Y6Ti3Mn15Ag10Pd4 in R-3m / ML-r2SCAN meta-GGA / longitudinal wave velocity: 4.44 km/s
Zr2HgCrO6 in P-1 / ML-r2SCAN+rVV10 / longitudinal wave velocity: 4.99 km/s
Ba3Mn2Br5 in Immm / ML-r2SCAN meta-GGA / longitudinal wave velocity: 3.13 km/s
Ni5Pt7 in C2/m / ML-r2SCAN meta-GGA / longitudinal wave velocity: 4.52 km/s